According to ML-r2SCAN with HSE06's shift, amorphous zinc-tellurium-selenium (44 at.% Zn, 47 at.% Te and 9 at.% Se) (remark: a learned potential made the glass; this method failed a lab check) has a predicted Tauc gap of 1.51 eV. At the ML-r2SCAN with HSE06's shift level, amorphous Hf₂₉.₇La₇.₈Al₁.₆O₃₆N₂₅ (remark: a learned potential made the glass; this method failed a lab check) shows a predicted Tauc gap of 3.41 eV. According to ML-r2SCAN with HSE06's shift, amorphous Hf₂₄.₇Sc₅.₅Ti₄.₁O₆₅.₈ (remark: a learned potential made the glass; this method failed a lab check) has a predicted Tauc gap of 4.41 eV. According to ML-r2SCAN with HSE06's shift, amorphous germanium-arsenic-selenium (10 at.% Ge, 27 at.% As and 63 at.% Se) (remark: a learned potential made the glass; this method failed a lab check) has a predicted Tauc gap of 1.68 eV. At the ML-r2SCAN with HSE06's shift level, amorphous Te₁₉.₈Al₁₆.₂O₆₄ (remark: a learned potential made the glass; this method failed a lab check) shows a predicted Tauc gap of 3.87 eV. At the ML-r2SCAN with HSE06's shift level, amorphous P₁₂.₆La₁₀.₄Nb₆.₅Al₂.₉O₆₇.₆ (remark: a learned potential made the glass; this method failed a lab check) shows a predicted Tauc gap of 4.76 eV. According to ML-r2SCAN with HSE06's shift, amorphous tin-arsenic-selenium (30 at.% Sn, 18 at.% As and 52 at.% Se) (remark: a learned potential made the glass; this method failed a lab check) has a predicted Tauc gap of 0.96 eV. According to ML-r2SCAN with HSE06's shift, amorphous Si₁₈.₅Y₁₃.₄Al₄.₄O₆₃.₇ (remark: a learned potential made the glass; this method failed a lab check) has a predicted Tauc gap of 6.40 eV.